## Mg2Pd (P213)
ML-r²SCAN results
phonon cut-off frequency ν_max: 300 cm⁻¹

## FeRuSbO6 (#102), 300 K
ML-r2SCAN+U results
isochoric heat capacity Cv: 2.79 MJ/(m³ K)